Learned estimates of DFT results for possibly hypothetical materials (not simulated directly).

germanium dioxide (10-10) (P3121)/calcium metaniobate (010) (Pbcn)
functional: ML-r2SCAN+rVV10 with HSE06 band edges
valence band step from CaNb2O6 to GeO2: -0.5 eV

dimolybdenum nitride (100) (I41/amd) on a silicon carbide (110) (F-43m) substrate
functional: ML-r2SCAN+rVV10 with HSE06 band edges
remark: this method failed a lab check
ΦBn: 0.7 eV

rhenium(0001) contact to single-layer α-In2Se3 (tetrahedral indium down)
functional: ML-r2SCAN+rVV10
unrelaxed work of separation W_sep: 3.0 J/m2

ScTa gate electrode on silica
functional: ML-DFT-r2SCAN
remark: a learned potential made the glass
unrelaxed work of separation: 3.4 J/m2

Si0.15625Ge0.84375/Si on GaAs(001)
functional: ML-HSE06 + SOC
remark: this method failed a lab check
valence band step from Si to Si0.15625Ge0.84375: 0.5 eV

platinum(111) (Fm-3m)/CuBSe2(110) (I-42d) junction
functional: ML-r2SCAN+rVV10
remark: this method failed a lab check
ideal work of separation: 1.8 J/m2

Y6SSe5 (C2/m), (010) surface
functional: ML-DFT-r2SCAN
WF: 2.6 eV

YAlTe2Cl2 (No. 13)
functional: ML-DFT-HSE06
estimated bandgap energy: 2.6 eV

Ca3Sn gate electrode on zirconia
functional: ML-DFT-r2SCAN
remark: a learned potential made the glass; this method failed a lab check
metal gate effective work function: 3.5 eV

CrSnO4(SO4) (P1)
functional: ML-DFT-r2SCAN
electron effective mass: 9 m_e

GaGeTe3 (No. 160)
functional: ML-DFT-r2SCAN
room-temperature resistivity: 72 micro-ohm cm

strontium(111)/rhombohedral perovskite-structured lanthanum aluminate (10−14) interface
functional: ML-r2SCAN+rVV10
remark: this method failed a lab check
ideal work of separation: 1.0 J/m2

BaLa2VMg4 (Cmcm)
functional: ML-DFT-HSE06
estimated bandgap energy: 0.0 eV

ZnInAsTe (No. 160), Sb_In
functional: ML-DFT-HSE06
remark: further charges may be stable
(0/+) level relative to the valence band maximum: 0.9 eV

amorphous Zn53W22Ge17Al8 oxide
functional: ML-r2SCAN+rVV10
remark: a learned potential made the glass
volumetric mass density: 5.5 g cm⁻³

BiCr3(SbO3)4 (No. 155)
functional: ML-r2SCAN+U
hole mass: 4 m_e

Ga16Si16Te12Zr56 glass
functional: ML-r2SCAN with HSE06's shift
remark: a learned potential made the glass; this method failed a lab check
estimated Tauc bandgap Eg: 2.6 eV

P-4m2 InGaAs2(001) [zincblende (100)] on R-3m BaTiF6(10-10)
functional: ML-r2SCAN+rVV10 with HSE06 band edges
valence band step from BaTiF6 to InGaAs2: 6.1 eV

HfS2Cl2 (No. 12)
functional: ML-r2SCAN+rVV10
estimated bandgap energy: 1.8 eV

monolayer arsenene on Au(110)
functional: ML-r2SCAN+rVV10
unrelaxed work of separation W_sep: 1.0 J/m2

NaBaAgSiTe4 (No. 82), neutral Va_Te, Te-rich growth conditions
functional: ML-DFT-r2SCAN
formation energy E_f: 1.9 eV

HgAl2GeO6 (No. 14), (100) face
functional: ML-DFT-r2SCAN
VBM depth below vacuum: 6.9 eV

SiO2/HfO2 (amorphous, oxide dipole layer with Mo/Mg = 75/25)
functional: ML-DFT-r2SCAN
remark: a learned potential made the glass; this method failed a lab check; the HfO2 is largely crystalline
ΔVt: -0.25 V

VSe5 (vanadium selenide) (No. 2), Cl_Se
functional: ML-r2SCAN+rVV10 with HSE06 band edges
remark: further charges may be stable
(0/+) level relative to the valence band maximum: 0.3 eV

tetraphosphorus heptoxide (P4O7) (No. 14), (211) face
functional: ML-r2SCAN+rVV10
surface energy per unit area: 0.2 J/m2

Rb2GePdF6 (I4/mmm)
functional: ML-DFT-r2SCAN
electron effective mass: 2.2 m_e

crystalline cadmium gate electrode on hafnium oxide, with 2 O/nm² at the interface
functional: ML-DFT-r2SCAN
remark: a learned potential made the glass; this method failed a lab check
metal gate effective work function: 4.8 eV

thorium ditelluride (ThTe2) (No. 62), (011) face, from the bulk band edges
functional: ML-r2SCAN+rVV10
VBM depth below vacuum: 5.2 eV

La2Rh4GaSb3 (lanthanum rhodium gallium antimonide) (No. 115)
functional: ML-DFT-r2SCAN
estimated bandgap energy: 0.0 eV

ThTa3 (Cmcm), (010) surface
functional: ML-DFT-r2SCAN
H adsorption energy (r2SCAN): -0.9 eV

Al0.68In0.32O1.5 glass
functional: ML-r2SCAN+rVV10
remark: a learned potential made the glass
modulus of elasticity in tension: 136 GPa

Y4Fe3In16 intermetallic (No. 123), (001) face
functional: ML-RPBE
ΔE_OH* (RPBE): -1.0 eV